According to ML-r2SCAN meta-GGA, Al alloyed with W (T = 900 K) has a grain-boundary segregation free energy ΔG<sub>seg</sub> of -0.34 eV.